Surrogate-model predictions

Task: estimate the ML-HSE06 result for Zn at a site normally held by Zr with interstitial Cu as its nearest neighbour in baddeleyite (ZrO2).
Answer: binding energy (positive if they attract) (Zn_Zr(+1) + Cu_i(+2) → Zn_Zr–Cu_i(+3)) 0.7 eV

Q: What does estimated HSE06 give for the Ge_Ga-Na_i pair in wurtzite GaN?
A: The stabilization energy of the pair in Ge_Ga(+1) + Na_i(+1) + 2 e⁻ → Ge_Ga–Na_i(0) is -0.36 eV.